TiCoRuGa (space group F-43m) was studied in ML-DFT (r2SCAN), where its formation energy per atom equals -0.60 eV/atom.
PrMnB₄ (space group Pbam, #55) was studied in ML-DFT (r2SCAN), where its formation energy per atom equals -0.49 eV/atom.
Within ML-DFT (r2SCAN), La₄ZnCu₆Si (space group Cmmm, #65) is found to have a formation energy per atom of -0.29 eV/atom.
Within ML-r2SCAN+rVV10, Gd₆FeI₁₀ (space group P1̄, #2) is found to have a formation energy per atom of -1.35 eV/atom.